Q: What does ML-r²SCAN give for Mg₆Ru₅Cu (Immm)?
A: The formation energy is 0.05 eV/atom.